OsW/amorphous HfO<sub>2</sub> by ML-r2SCAN (remark: a learned potential made the glass; this method failed a lab check) -> effective metal work function 4.10 eV
Pb4SnTeSe4 (space group Fddd), neutral Se vacancy, Se-rich by ML-r2SCAN -> formation enthalpy 2.41 eV
amorphous Si84Al10La6 oxynitride with 63% N by ML-r2SCAN+rVV10 (remark: a learned potential made the glass) -> per-atom formation energy -1.78 eV/atom
Sc<sub>2</sub>ZrPt<sub>3</sub>GeSb<sub>2</sub> (space group I-4m2, #119) by ML-HSE06 -> estimated energy gap 1.15 eV
Mn (space group Fm-3m), dilute Te solute by ML-r2SCAN -> heat of solution ΔH<sub>sol</sub> from the pure element 0.50 eV
Cs<sub>2</sub>HgF<sub>6</sub> (space group Immm, #71) by ML-HSE06 -> clamped-ion dielectric permittivity ε(∞) 2.50
Ba<sub>12</sub>Si<sub>16</sub>MoO<sub>47</sub> (space group C2, #5) by ML-r2SCAN+rVV10 -> shear elastic modulus 33.8 GPa
SrGe<sub>2</sub>Si<sub>2</sub>O<sub>7</sub> (space group P-1, #2) by ML-HSE06 -> clamped-ion dielectric permittivity ε(∞) 3.09
Hf<sub>3</sub>Pt<sub>12</sub>Mg (space group P4/mmm, #123) by ML-r2SCAN -> intraband plasma frequency 3.11 eV
BaCaTi<sub>2</sub>Si<sub>2</sub>O<sub>10</sub> (space group P2<sub>1</sub>, #4), at 300 K by ML-r2SCAN -> isotopically pure lattice thermal conductivity 3.16 W/m-K
non-crystalline La<sub>0.65</sub>Si<sub>0.35</sub>O<sub>1.239</sub>N<sub>0.291</sub> by an ML model of a learned potential -> mass density ρ<sub>m</sub> 5.30 g/cc
NbSb<sub>3</sub>B<sub>2</sub> (space group P3m1, #156) by ML-r2SCAN -> enthalpy of formation -0.07 eV/atom
Zr(0001)–BaO-terminated cubic perovskite-type BaZrO<sub>3</sub>(001) interface by ML-r2SCAN+rVV10 (remark: this method failed a lab check) -> W<sub>sep</sub> 1.28 J/m²
GaAs<sub>0.5625</sub>P<sub>0.3125</sub>Sb<sub>0.125</sub>/Si<sub>0.96875</sub>Sn<sub>0.03125</sub> heterostructure, strained to GaAs<sub>0.6875</sub>P<sub>0.3125</sub> (001) by ML-HSE06 + SOC (remark: this method failed a lab check) -> valence band offset of the first layer with respect to the second layer 0.25 eV
Co<sub>3</sub>Zn<sub>4</sub> (space group P-3m1, #164) by ML-r2SCAN -> estimated energy gap 0.00 eV
Mg (space group Fm-3m), dilute Ga solute by ML-r2SCAN -> heat of solution ΔH<sub>sol</sub> from the pure element -0.29 eV
(Pr,V)O<sub>x</sub>-inserted amorphous SiO<sub>2</sub>/HfO<sub>2</sub> (inserted cations: 75% Pr, 25% V) by ML-r2SCAN (remark: a learned potential made the glass; this method failed a lab check; the HfO2 is largely crystalline) -> V<sub>th</sub> shift -0.464 V
La<sub>2</sub>NiGe<sub>3</sub> (space group P6/mmm, #191) by ML-PBEsol -> resistivity ρ at 300 K 52 μΩ-cm
1L-PtSe<sub>2</sub> in contact with Sn(101) by ML-r2SCAN+rVV10 with HSE06 band edges (remark: this method failed a lab check) -> electron Schottky barrier 0.73 eV
ZrIr<sub>3</sub>/Ge(110) interface by ML-r2SCAN with HSE06 band edges (remark: this method failed a lab check) -> electron Schottky barrier 0.52 eV
VNi2 on AlGaN2(000-1) by ML-r2SCAN with HSE06 band edges (remark: this method failed a lab check) -> electron Schottky barrier 1.76 eV
Cu<sub>7</sub>Ga<sub>8</sub>SnTe<sub>16</sub> (space group I-4, #82), (102)-oriented surface by ML-r2SCAN -> specific surface energy 0.33 J/m²
Mg4ZrN4 (space group R3m), neutral N vacancy, N-rich by ML-r2SCAN -> formation enthalpy 3.04 eV
ZrTiSe4O12 (space group Pbca) by ML-r2SCAN -> clamped-ion dielectric permittivity ε(∞) 4.13